Within ML-r2SCAN+U+rVV10, monoclinic BaMnCl5 [Cc] is found to have a hole mass of 5.1 m_e.
tetragonal Rb2InBr3 [P-4] was studied in ML-r2SCAN+rVV10, where its hole mass equals 2.13 m_e.
Within ML-DFT-r2SCAN, Cd5Fe6O14 [Cmc21] is found to have a hole mass of 5.7 m_e.
Within ML-r2SCAN+rVV10, cubic KBaBiWO6 [F-43m] is found to have a hole mass of 0.45 m_e.
monoclinic LuYB2O6 [C2/m] was studied in ML-DFT-r2SCAN, where its hole mass equals 1.93 m_e.
Within ML-r2SCAN+rVV10, cubic radium chloride [Fm-3m] is found to have a hole mass of 2.23 m_e.
Within ML-r2SCAN+U, Cs2UI2Br4 [I4/mmm] is found to have a hole mass of 6.8 m_e.
Within ML-r2SCAN+rVV10, NaAgCu2F4 [I222] is found to have a hole mass of 2.36 m_e.